Values estimated by a neural network

CaHBr (space group P4/nmm, #129) by ML-r2SCAN and r2SCAN+rVV10 → static dielectric constant ε_0 8.4
Cd2Pd3O8 (space group C2/m, #12) by ML-r2SCAN → static dielectric constant ε_0 12.1